All values below are estimates from a machine-learned model of what the named method would give, not calculations or measurements. Some random noise has been added.

If you need the relaxed work of adhesion for BaSO4(100) (baryte structure) covered first with F at 2/3 monolayer coverage and then with Ru(0001) (remark: not checked against measurements), ML-r2SCAN gives 0.5 J/m2.
As for the NiAl(110)/α-MoB-type WB(112) junction incorporating 7.8e14 atoms/cm² of Mn (remark: this method has passed no lab check, and failed one on pairs that react), the relaxed separation energy per unit area with ML-r2SCAN+rVV10 comes out at 3.85 J/m².
The ML-r2SCAN+rVV10 number for the work of separation (relaxed, with the impurity staying on whichever surface gives the lower energy) of Mo(110)/Mo-ended SrMoO3(001) (cubic perovskite structure) with a sheet density of 6.4e14 O atoms per cm² between film and substrate (remark: this method has passed no lab check, and failed one on pairs that react) is 1.6 J/m².
If ML-r2SCAN+rVV10 is used for Ag(111) deposited over a sheet density of 1.2e15 Al atoms per cm² on Ta3N5(011) (pseudobrookite structure) (remark: this method failed its lab check), the resulting work of adhesion (energy per area to part the interface into relaxed surfaces, leaving the impurity where the energy is lower) is about 1.99 J/m2.
If you need the work of separation (relaxed separated slabs minus the joined interface, per unit area, with the impurity on its preferred side) for the Bi(0001)/V-ended VB2(0001) (aluminium diboride structure) boundary decorated with 8.1e14 atoms/cm² of C (remark: this method has passed no lab check, and failed one on pairs that react), ML-r2SCAN+rVV10 gives 0.9 J/m².
The predicted interfacial work of separation (both surfaces relaxed, impurity retained by the one that binds it more strongly) for In(101) bonded to Si2N2O(010) (sinoite structure) with an amount of H equivalent to 0.56 ML in between (remark: this method failed its lab check), using ML-r2SCAN+rVV10, is 0.3 J/m2.
ML-r2SCAN | the interface between Cr(110) and NbB(111) (CrB structure) containing 0.80 ML of F (remark: not checked against measurements) | separation energy per unit area (after relaxation, impurity kept on the side that minimizes the energy) | 0.80 J/m2
If you need the interfacial work of separation (both surfaces relaxed, impurity retained by the one that binds it more strongly) for CuZn(110) on Co2Si-type Ni2Si(210) with 8.9 atoms/nm² of N between them (remark: not checked against measurements), ML-r2SCAN gives about 2.0 J/m2.
With ML-r2SCAN+rVV10, the interfacial work of separation (both surfaces relaxed, impurity retained by the one that binds it more strongly) for a layer of Na(110) on a substrate of Sc2O3(110) (bixbyite structure) with a sheet density of 4.4e14 F atoms per cm² sandwiched between them (remark: this method failed a lab check: a work of adhesion's change between two substrates) is 0.9 J/m2.
For reference, the ML-r2SCAN impurity-modified work of separation for Ba(110) deposited over S at 2/3 monolayer coverage on B-ended aluminium diboride-type VB2(0001) (remark: not checked against measurements) is about 2.5 J/m2.
For the Co(0001)-on-fluorite-type CaF2(111) interface carrying C at 1/4 monolayer coverage (remark: not checked against measurements), the ML-r2SCAN relaxed adhesion energy (work per area to split the interface, minimized over which surface keeps the impurity) is 0.5 J/m².
Q: What is the ML-r2SCAN relaxed work of separation for Mg(0001) in contact with V-ended V3Si(001) (A15 structure) across an interface containing S at 3.7 atoms per nm² (remark: not checked against measurements)? A: 1.11 J/m2.
[ML-r2SCAN] The interfacial work of separation (both surfaces relaxed, impurity retained by the one that binds it more strongly) for TiAl(101) bonded to ZrO2-ended cubic perovskite-type BaZrO3(001) with 0.29 ML of P in between (remark: not checked against measurements) is about 1.0 J/m².
